Surrogate-model predictions for real and hypothetical materials:

ZrIr2 on Ge(110) / ML-r²SCAN with HSE06 band edges (remark: this method failed a lab check) / Schottky barrier Φn: 0.45 eV
ErBi–CdZnTe2(110) interface / ML-r²SCAN with HSE06 band edges (remark: this method failed a lab check; 4f levels left out) / Schottky barrier Φn: 0.37 eV
Ta2AlC–InGaP2(001) interface / ML-r²SCAN with HSE06 band edges (remark: this method failed a lab check) / Schottky barrier Φn: 0.60 eV
TaRu–Si(111) interface, with Mo segregated at the interface / ML-r²SCAN with HSE06 band edges (remark: this method failed a lab check) / Schottky barrier Φn: 0.54 eV
LaS–Si(111) interface, with Ir segregated at the interface / ML-r²SCAN with HSE06 band edges (remark: this method failed a lab check) / Schottky barrier Φn: 0.57 eV
AgZn–Si(110) interface / ML-r²SCAN with HSE06 band edges (remark: this method failed a lab check) / Schottky barrier Φn: 0.69 eV
YNi3–Ge(110) interface / ML-r²SCAN with HSE06 band edges (remark: this method failed a lab check) / Schottky barrier Φn: 0.46 eV
Be4B–AlAs(001) interface / ML-r²SCAN with HSE06 band edges (remark: this method failed a lab check) / Schottky barrier Φn: 0.71 eV